Within ML-r2SCAN, Li2S2O3 (P21/c) is found to have a CBM effective mass of 3.6 m₀. Within ML-r2SCAN, rhombohedral Cs2PbTe3O12 (R-3m) is found to have a CBM effective mass of 0.35 m₀. Within ML-r²SCAN, over all directions, hexagonal Be5O2N2 (P6_3/mmc) is found to have a CBM effective mass of 0.54 m₀. Within ML-r²SCAN+rVV10, monoclinic Cs7In22AuS37 (P2_1/c) is found to have a CBM effective mass of 0.33 m₀. orthorhombic Gd2SSe2 (Immm) was studied in ML-r²SCAN+rVV10, where its CBM effective mass equals 0.53 m₀. Within ML-r2SCAN, monoclinic CsH2PO4 (cesium dihydrogen phosphate) (Pm) is found to have a CBM effective mass of 0.48 m₀. LaCuSnSe2S (Cmcm) was studied in ML-r2SCAN, where its CBM effective mass equals 0.66 m₀. CdPd2(PO4)2 (P3m1) was studied in ML-r2SCAN, where its CBM effective mass equals 1.48 m₀. tetragonal HgCd8Be7O16 (I-4) was studied in ML-r2SCAN, where its CBM effective mass equals 0.31 m₀. Within ML-r2SCAN, monoclinic Mg2Tl3AsBr2F10 (C2/m) is found to have a CBM effective mass of 0.91 m₀. Within ML-r²SCAN+rVV10, trigonal Ge3TeS2 (P3m1) is found to have a CBM effective mass of 0.261 m₀. NH4SnBr3 (Pnma) was studied in ML-r²SCAN+rVV10, where its CBM effective mass equals 0.61 m₀.